Estimates, from a fitted model

compound | ML-estimated E_g [electron volts]
Cd$_{0.99}$Mn$_{0.01}$Te, 1.5
Tl2In2Cl6, 3.1
O16Ti4V3Y3, 1.0
F$\bar{4}$3m Zn$_{0.9}$Mg$_{0.1}$CdTe$_{2}$, 1.9
Al$_{0.4}$In$_{1.6}$Te$_{3}$, 1.2
Eu$_{6}$AlH$_{10}$Br, 1.5
Cu$_{0.15}$Zn$_{0.85}$O, 2.8
Ga$_{2}$Si$_{0.3}$Ge$_{1.7}$O$_{7}$, 5.1